Task: estimate the ML-r²SCAN and r²SCAN+rVV10 result for NaRuCl6 (R-3m).
Answer: clamped-ion dielectric permittivity ε(∞) 5.45

Task: estimate the ML-r²SCAN and r²SCAN+rVV10 result for MgH15C11Br3O5 (#91).
Answer: clamped-ion dielectric permittivity ε(∞) 2.63

Task: estimate the ML-hybrid DFT (HSE06) result for ScSb5O14 (#2).
Answer: clamped-ion dielectric permittivity ε(∞) 3.92

Q: What does ML-DFT (r2SCAN) give for ThHfSe6 (#6)?
A: The electronic contribution to the dielectric constant from r2SCAN is 7.69.

Task: estimate the ML-DFT (r2SCAN) result for Cs2RbTl3I6 (C2/m).
Answer: electronic contribution to the dielectric constant from r2SCAN 3.72

Task: estimate the ML-hybrid DFT (HSE06) result for Li11Mg2Ga5Al6O24 (C2/m).
Answer: clamped-ion dielectric permittivity ε(∞) 3.11

Task: estimate the ML-hybrid DFT (HSE06) result for Co(CO3)F (#13).
Answer: clamped-ion dielectric permittivity ε(∞) 3.58

Task: estimate the ML-DFT (r2SCAN) result for Sr5Nb8O25 (#4).
Answer: clamped-ion dielectric permittivity ε(∞) 4.74